Output of a DFT surrogate for possibly hypothetical materials

compound, space group, system, functional, result
(100) CuNb4Te8 surface, "F-43m, No. 216", -, an ML model of the study of adsorption in HSE06+D4 (starting from r2SCAN's structures), adsorption energy ΔE_F calculated with HSE06+D4 -0.6 eV
Mn6B9Mo7, P-4m2, (113) surface, ML-RPBE, RPBE adsorption energy of COOH -1.1 eV
(111) VNi12CuHg2 surface, "I4/mmm, No. 139", -, ML-RPBE, N adsorption energy (RPBE) -0.5 eV
(104) W2NiRh2Ir3 surface, "Amm2, No. 38", -, ML-RPBE, H adsorption energy (RPBE) -0.6 eV
(1-10) CsAg2IrCl8 surface, "P-1, No. 2", -, ML-RPBE, N adsorption energy (RPBE) 2.3 eV
(010) Ca9Zn10Ag3Pt surface, "Cm, No. 8", -, ML-r2SCAN meta-GGA, ΔE_H* (r2SCAN) -0.6 eV
(11-20) GaInO3 surface, "P63cm, No. 185", -, "ML-BEEF-vdW, on RPBE's structures", adsorption energy ΔE_O calculated with the BEEF-vdW functional 2.9 eV
(10-13) Sc2Mn3Ge surface, "P63/mmc, No. 194", -, ML-RPBE, O adsorption energy (RPBE) -2.6 eV
La2Si2Ag, P4/mbm, (100) surface, ML-RPBE, S adsorption energy (RPBE) -2.8 eV
SrTiNbIr2, I-4m2, (100) surface, ML-RPBE, H adsorption energy (RPBE) -0.7 eV
(10-14) Sc2NS surface, "R-3m, No. 166", -, ML-r2SCAN meta-GGA, ΔE_O* (r2SCAN) -1.1 eV
(010) Cr2Ru5 surface, "C2/c, No. 15", -, an ML model of the study of adsorption in HSE06 (starting from r2SCAN+rVV10's structures), oxygen adsorption energy calculated with the HSE06 hybrid functional -1.1 eV
(0001) SrMgPt2Si2 surface, "P-3m1, No. 164", -, an ML model of the study of adsorption in HSE06+D4 (starting from r2SCAN's structures), adsorption energy ΔE_H calculated with HSE06+D4 -0.6 eV
(211) CaNiGe3 surface, "Pm-3n, No. 223", -, an ML model of the study of adsorption in HSE06 (starting from r2SCAN's structures), adsorption energy E_ads of CO calculated with the HSE06 hybrid functional -1.3 eV
(114) CaPd2As2 surface, "P4/nmm, No. 129", -, ML-RPBE, N adsorption energy (RPBE) 1.0 eV
Pt5S2, C2/c, (100) surface, ML-r2SCAN meta-GGA, ΔE_N* (r2SCAN) 0.8 eV
HfZr3As4, P3m1, (20-21) surface, ML-RPBE, H adsorption energy (RPBE) -0.8 eV
Pr2SmScN2O2, P1, (10-2) surface, ML-RPBE, H adsorption energy (RPBE) -0.6 eV
(001) Sr4Al5In6P30Au12 surface, "P1, No. 1", -, ML-r2SCAN meta-GGA, ΔE_H* (r2SCAN) -0.6 eV
(310) ZnGaAs3 surface, "Pnn2, No. 34", -, an ML model of the study of adsorption in HSE06+D4 (starting from r2SCAN's structures), adsorption energy ΔE_S calculated with HSE06+D4 -0.2 eV
HfZn2Co3NiP, C2, (001) surface, ML-RPBE, H adsorption energy (RPBE) -0.5 eV
(100) Rh8GeSb2 surface, "Immm, No. 71", -, an ML model of the study of adsorption in HSE06 (starting from r2SCAN's structures), carbon adsorption energy calculated with the HSE06 hybrid functional 1.8 eV
(10-11) Ag2AlGe2 surface, "P-3m1, No. 164", -, an ML model of the study of adsorption in HSE06 (starting from r2SCAN's structures), sulfur adsorption energy calculated with the HSE06 hybrid functional -0.7 eV
(001) NbV3W4 surface, "P4/mmm, No. 123", -, ML-RPBE, RPBE adsorption energy of OH -1.6 eV
(100) La3AlN surface, "Pm-3m, No. 221", -, ML-RPBE, N adsorption energy (RPBE) -1.9 eV
(112) Ni2SrAl surface, "P4/mmm, No. 123", -, an ML model of the study of adsorption in HSE06 (starting from r2SCAN's structures), adsorption energy E_ads of CO calculated with the HSE06 hybrid functional -2.2 eV
(101) Ru3PdIn4 surface, "I4/mmm, No. 139", -, an ML model of the study of adsorption in HSE06+D4 (starting from r2SCAN's structures), adsorption energy ΔE_H calculated with HSE06+D4 -0.8 eV
(110) L21 Ni2ZnGe surface, -, -, ML-RPBE, RPBE adsorption energy of OH 0.2 eV
(10-13) Hf2Ce3N4 surface, "P-3m1, No. 164", -, ML-RPBE, RPBE adsorption energy of CO -2.3 eV
ScAlSi, Pnma, (120) surface, an ML model of the study of adsorption in HSE06+D4 (starting from r2SCAN's structures), adsorption energy ΔE_H calculated with HSE06+D4 -0.5 eV
(111) YGa2Ge surface, "P4/mmm, No. 123", -, an ML model of the study of adsorption in HSE06 (starting from r2SCAN's structures), hydrogen adsorption energy calculated with the HSE06 hybrid functional 0.1 eV
(112) Ce5Cd5Ir2Au3 surface, "P4mm, No. 99", -, ML-RPBE, H adsorption energy (RPBE) -0.4 eV